Surrogate-model predictions for known or invented materials:

We ran ML-r2SCAN+rVV10 on the CuIn2S4 bilayer (space group No. 160) (remark: this method failed a lab check) and found that its work of separation is 0.385 J/m².
When the (101) surface of Na5ZnSbSe2 [Imm2] is calculated with ML-r2SCAN+rVV10, the surface energy is 0.40 J/m².
When Na2CaPuO4 [P2/m] is calculated with ML-r2SCAN, the hole mass is 7.6 m_e.
When the HfY/a-SiO2 interface is calculated with ML-r2SCAN (remark: a learned potential made the glass; this method failed a lab check), the effective work function is 3.21 eV.